{"formula": "Ba3In2Te2S4", "sg": "Imm2, #44", "case": "(100) surface plane, from the bulk band edges", "xc": "ML-r2SCAN", "ionisation energy [eV]": 4.90}
{"formula": "amorphous Al2O3-SiO2-CaO (molar ratio 43.9:40.3:15.8)", "xc": "ML-r2SCAN+rVV10", "remark": "a learned potential made the glass", "formation energy per atom [eV per atom]": -3.17}
{"formula": "CaGeSe2", "sg": "P4/mmm, #123", "case": "neutral Se vacancy (V_Se), Se-rich", "xc": "ML-r2SCAN+rVV10", "defect formation enthalpy ΔH_f [eV]": 3.10}
{"formula": "Zr4InC2", "sg": "R-3m, #166", "xc": "ML-r2SCAN", "plasma energy [eV]": 3.45}